Machine-learning estimates, not calculations

RbDyO2(0001) (R-3m)/BeS(111)B (F-43m) interface | estimated r2SCAN+rVV10 | separation work: 0.5 J/m^2
Pm-3m NdB6(111) on P63/mmc LiNbO2(0001) | estimated r2SCAN+rVV10 (remark: this method failed a lab check: work of separation) | separation work: 1.2 J/m^2
Pm-3m TmAu(110) on P63/mmc PdTe(10-11) | estimated r2SCAN+rVV10 | separation work: 2.2 J/m^2
Pm-3m HoTl(111) on P63/mmc Dy(0001) | estimated r2SCAN+rVV10 | separation work: 2.1 J/m^2
SnS2(0001) (P-3m1)/SbI3(0001) (R-3) interface | estimated r2SCAN+rVV10 | separation work: 0.2 J/m^2
Cr(100) (Im-3m)/YSi2(10-11) (P6/mmm) interface | estimated r2SCAN+rVV10 | separation work: 2.6 J/m^2
P63/mcm Ti5Si3(0001) on R-3m PdCoO2(01-15) | estimated r2SCAN+rVV10 | separation work: 4.7 J/m^2
P6/mmm ZrB2(11-20) on Fm-3m LiCl(100) | estimated r2SCAN+rVV10 (remark: this method failed a lab check: work of separation) | separation work: 1 J/m^2
PtSb(10-10) (P63/mmc)/Nb2GaC(0001) (P63/mmc) interface | estimated r2SCAN+rVV10 | separation work: 3.3 J/m^2
Fm-3m Li2S(110) on R-3m RbTmS2(10-14) | estimated r2SCAN+rVV10 | separation work: 0.6 J/m^2
BeTe(100) (F-43m)/Rb2O(111) (Fm-3m) interface | estimated r2SCAN+rVV10 | separation work: 0.5 J/m^2
YH2(110) (Fm-3m)/Ta(110) (Im-3m) interface | estimated r2SCAN+rVV10 | separation work: 2.2 J/m^2
Cr3C(011) (Pnma)/Th(111) (Fm-3m) interface | estimated r2SCAN+rVV10 | separation work: 3.8 J/m^2
YAg(110) (Pm-3m)/Bi2GeO5(100) (Cmc21) interface | estimated r2SCAN+rVV10 (remark: this method failed a lab check: work of separation) | separation work: 2.6 J/m^2
Pt2Ge(10-11) (P-62m)/ScAlN2(010) (Pmc21) [wurtzite (10-10)] interface | estimated r2SCAN+rVV10 (remark: this method failed a lab check: work of separation) | separation work: 2.3 J/m^2
Cmcm Fe3Al2Si4(001) on Pmn21 WTe2(001) | estimated r2SCAN+rVV10 | separation work: 1.4 J/m^2
I-42d CuGaSe2(110) on Fm-3m Li2Te(111) | estimated r2SCAN+rVV10 | separation work: 0.3 J/m^2
Pmmn RuB2(110) on Im-3m Ta(100) | estimated r2SCAN+rVV10 | separation work: 4.9 J/m^2
P-3m1 Sc2C(0001) on P42/mnm MoO2(101) | estimated r2SCAN+rVV10 | separation work: 4 J/m^2
TlSe(100) (I4/mcm)/RbSmO2(10-14) (R-3m) interface | estimated r2SCAN+rVV10 | separation work: 0.7 J/m^2
ZrTe2(0001) (P-3m1)/Mo3Si(111) (Pm-3n) interface | estimated r2SCAN+rVV10 | separation work: 1.8 J/m^2
TaP(101) (I41md)/InF3(10-14) (R-3c) interface | estimated r2SCAN+rVV10 (remark: this method failed a lab check: work of separation) | separation work: 2 J/m^2
TiB(101)/Ga(010) interface | estimated r2SCAN+rVV10 (remark: this method has passed no lab check, and failed one on pairs that react) | ideal work of separation (W_sep): 2.9 J/m^2
Fm-3m Au(111) on C2/c BiVO4(110) | estimated r2SCAN+rVV10 (remark: this method failed a lab check: work of separation) | separation work: 0.6 J/m^2